Learned estimates of DFT results for possibly hypothetical materials:

interface between K (110) and LaInO3 (010) by ML-r2SCAN+rVV10 (remark: this method failed a lab check) => interfacial cleavage energy 1.63 J/m²
interface between CuAu (101) and LiTaO3 (10−10) by ML-r2SCAN+rVV10 (remark: this method failed a lab check) => interfacial cleavage energy 0.80 J/m²